Calculated results with some random noise added

Task: estimate the approximate HSE06 result for a Ti dopant on a Hf site next to a Sr dopant on a Hf site in monoclinic HfO2 (#14) (remark: the host may rearrange around Sr_Hf–Ti_Hf(0); the host may rearrange around Sr_Hf(0)).
Answer: binding energy (positive if they attract) (between neutral defects) 0.28 eV